Machine-learning estimates

According to ML-DFT-r2SCAN, Co50Ga36Nb14 glass (at.%) (remark: a learned potential made the glass; the modulus is about 15% above a fully relaxed glass's) has a modulus of elasticity of 136 GPa.
At the ML-r²SCAN+U level, the (110) surface of AgPdIrF6 (P42nm) (from the bulk band edges) shows a valence band maximum below the vacuum level of 6.59 eV.
According to ML-DFT-r2SCAN, Ca3Au on Si(001) has an interfacial energy γ of -0.16 J/m2.
At the ML-DFT-r2SCAN level, Al12Er4Ni (Im-3m, cubic) shows an E_f of -0.52 eV per atom.
According to ML-DFT-r2SCAN, Mg2V6Al2C3 (P-3m1) has an unscreened plasma frequency of 2.71 eV.
According to ML-r²SCAN+rVV10, R32 Ni3S2(10-11) on I4_1/amd BaCu2O2(001), fit 2 (remark: this method failed a lab check) has a work of separation of 1.20 J/m2.
At the ML-r²SCAN+rVV10 with HSE06 band edges level, monolayer WSSe (S side down) on TiN(110) (remark: this method failed a lab check) shows an n-type barrier height of 0.30 eV.
According to ML-DFT-r2SCAN, the interface between CdPt and a-HfSiO4 (remark: a learned potential made the glass) has a work of separation W_sep without relaxation of 0.71 J/m2.
At the ML-DFT-PBEsol level, As2Mg4O9 (P-3c1, trigonal) shows a shear modulus G of 91 GPa.
According to ML-DFT-r2SCAN, C2Pb7 (Ccce, orthorhombic) has an E_f of 0.13 eV per atom.
At the ML-r²SCAN+rVV10 level, AsHfSe4 (C2/m, monoclinic) shows an unscreened plasma frequency of 2.71 eV.
According to ML-DFT-r2SCAN, Ti3Cu4 on GaN(000-1) has an interfacial energy γ of -0.23 J/m2.